# Approximate values from a learned model for materials that may not exist (not first-principles results)

Within ML-r2SCAN meta-GGA, Pb5Zr4GeO15 (Cm) is found to have a static dielectric constant ε<sub>0</sub> of 59.2.
the BiVO<sub>4</sub>(010) [C2/c]/MoO<sub>3</sub>(100) [Pnma] heterojunction was studied in ML-r²SCAN+rVV10 with HSE06 band edges, where its valence band offset of BiVO<sub>4</sub> with respect to MoO<sub>3</sub> equals 1.92 eV.
Within ML-r2SCAN meta-GGA, the (111) surface of Ba3Li4Ag6Se8 (P2/c) is found to have a surface energy γ of 0.42 J/m².
Within ML-r²SCAN+rVV10, Pb<sub>2</sub>In<sub>2</sub>Sc<sub>9</sub>N<sub>7</sub> (P4/m, no. 83) is found to have a B<sub>0</sub> of 113 GPa.